Calculated results with some random noise added

Formula & Symmetry & System & Theory & Remark & Result \\
\hline
monoclinic ZrO2 & P21/c & Ca on Zr's site next to Sr on Zr's site & approximate HSE06 & the host may rearrange around Ca_Zr–Sr_Zr(+1); a lower state of Ca_Zr–Sr_Zr(+1) may be missing; the host may rearrange around Ca_Zr(0); the host may rearrange around Sr_Zr(0) & binding energy for Ca$_\text{Zr}^{0}$ + Sr$_\text{Zr}^{0}$ + h⁺ -> (Ca$_\text{Zr}$-Sr$_\text{Zr}$)$^{+}$ (positive if bound) 1.42 eV \\
anatase TiO$_2$ & I4$_1$/amd, no. 141 & Al–Y complex (Al$_\text{Ti}$–Y$_\text{Ti}$) & approximate HSE06 & the host may rearrange around Al_Ti–Y_Ti(+1); a lower state of Al_Ti–Y_Ti(+1) may be missing & (+/0) charge transition level above the VBM 1.11 eV \\